Mg3PdAu in Cmcm, no. 63; ML-r²SCAN; formation energy -0.57 eV/atom